Surrogate-model predictions

Y$_{5}$Si$_{3}$(10$\bar{1}$0)/beryllium(10$\bar{1}$0) junction
functional: ML-predicted r2SCAN+rVV10
work of separation: 2.84 J/m^2

Be(0001) on TaN(10−10) (tungsten carbide structure)
functional: ML-predicted r2SCAN+rVV10
remark: this method has passed no lab check, and failed one on pairs that react
work of separation: 1.91 J/m^2

platinum silicide (011)/calcium hydride (001) junction
functional: ML-predicted r2SCAN+rVV10
remark: this method failed a lab check: work of separation
work of separation: 1.66 J/m^2

tantalum disilicide (0001)/ZrMo$_{2}$(111) junction
functional: ML-predicted r2SCAN+rVV10
work of separation: 5.05 J/m^2

YCu$_{5}$(10$\bar{1}$0)/scandium trialuminide (111) junction
functional: ML-predicted r2SCAN+rVV10
work of separation: 2.65 J/m^2

silica(001) (I$\bar{4}$2d)/monoclinic bismuth vanadate (010) junction
functional: ML-predicted r2SCAN+rVV10
work of separation: 2.15 J/m^2

beryllium sulfide (111)B/tungsten diselenide (0001) junction
functional: ML-predicted r2SCAN+rVV10
work of separation: 0.52 J/m^2

TiW(110) [bcc (110)]/cubic gallium nitride (110) junction
functional: ML-predicted r2SCAN+rVV10
remark: this method failed a lab check: work of separation
work of separation: 3.9 J/m^2

Ta$_{2}$AlC(0001)/Hf$_{3}$Ge(100) junction
functional: ML-predicted r2SCAN+rVV10
work of separation: 4.3 J/m^2

Cmcm HfSi2(001) on I4/mmm TiAl3(001)
functional: ML-predicted r2SCAN+rVV10
work of separation: 3.22 J/m^2

Pd$_{7}$Se$_{4}$(010)/manganese aluminum (001) junction
functional: ML-predicted r2SCAN+rVV10
work of separation: 3.22 J/m^2

HfMo$_{2}$(100)/strontium titanate (100) junction
functional: ML-predicted r2SCAN+rVV10
remark: this method failed a lab check: work of separation
work of separation: 3.14 J/m^2

calcium hydride iodide (001)/gallium arsenide (100) junction
functional: ML-predicted r2SCAN+rVV10
work of separation: 0.32 J/m^2

niobium arsenide (101)/TaMoN(001) junction
functional: ML-predicted r2SCAN+rVV10
work of separation: 1.48 J/m^2

hafnium pentatelluride (010)/iridium(111) junction
functional: ML-predicted r2SCAN+rVV10
work of separation: 1.27 J/m^2

NbRh$_{3}$(100)/aluminum antimonide (100) junction
functional: ML-predicted r2SCAN+rVV10
remark: this method failed a lab check: work of separation
work of separation: 3.44 J/m^2

P63/mcm Zr5Ge3(10-10) on I4mm BaSrTi2O6(100) [perovskite (110)]
functional: ML-predicted r2SCAN+rVV10
remark: this method failed a lab check: work of separation
work of separation: 2.61 J/m^2

neodymium niobate (010)/tetragonal zirconia(101) junction
functional: ML-predicted r2SCAN+rVV10
work of separation: 1.55 J/m^2

magnesium diboride (10$\bar{1}$0)/copper(110) junction
functional: ML-predicted r2SCAN+rVV10
work of separation: 3.91 J/m^2

tantalum hemicarbide (01$\bar{1}$1)/silver(111) junction
functional: ML-predicted r2SCAN+rVV10
work of separation: 2.45 J/m^2

tantalum diantimonide (20$\bar{1}$)/AuSn(0001) junction
functional: ML-predicted r2SCAN+rVV10
work of separation: 1.69 J/m^2

tetragonal molybdenum dioxide (001)/NiMnSb(111) junction
functional: ML-predicted r2SCAN+rVV10
work of separation: 2.57 J/m^2

P63/mmc Ti2AlC(0001) on I4/mmm NbGa3(112)
functional: ML-predicted r2SCAN+rVV10
work of separation: 3.98 J/m^2

V$_{3}$B$_{2}$(110)/thulium(10$\bar{1}$1) junction
functional: ML-predicted r2SCAN+rVV10
work of separation: 3.9 J/m^2

Fm-3m Ag(100) on Pnnm CaCl2(110)
functional: ML-predicted r2SCAN+rVV10
remark: this method failed a lab check: work of separation
work of separation: 0.41 J/m^2

SrAg$_{5}$(0001)/tungsten diselenide (0001) junction
functional: ML-predicted r2SCAN+rVV10
remark: this method failed a lab check: work of separation
work of separation: 0.8 J/m^2

platinum monogermanide (011)/chromium aluminum carbide (0001) junction
functional: ML-predicted r2SCAN+rVV10
work of separation: 3.24 J/m^2

NbIr$_{3}$(100)/Nb$_{2}$AlC(0001) junction
functional: ML-predicted r2SCAN+rVV10
work of separation: 6.65 J/m^2

aluminum nitride (0001)A/strontium yttrium oxide (100) junction
functional: ML-predicted r2SCAN+rVV10
work of separation: 1.29 J/m^2

hafnium(0001)/lead selenide (100) junction
functional: ML-predicted r2SCAN+rVV10
remark: this method failed a lab check: work of separation
work of separation: 2.67 J/m^2

SrZn$_{2}$P$_{2}$(0001)/strontium yttrium oxide (001) junction
functional: ML-predicted r2SCAN+rVV10
work of separation: 0.98 J/m^2

FeAl$_{3}$Si$_{2}$(001)/BaAg$_{2}$(011) junction
functional: ML-predicted r2SCAN+rVV10
work of separation: 1.84 J/m^2